According to ML-r²SCAN, the dilute limit of Si doping in copper in Im-3m has a solution energy relative to the elemental solute of -0.16 eV.
According to ML-r²SCAN, the dilute limit of Si doping in elemental tin in I41/amd has a solution energy relative to the elemental solute of 0.95 eV.
At the ML-r²SCAN level, a dilute Sn solute in Ru in Fm-3m shows a solution energy relative to the elemental solute of 0.51 eV.
According to ML-r2SCAN+rVV10, the dilute limit of Sn doping in elemental phosphorus in Cmce has a solution energy relative to the elemental solute of 0.92 eV.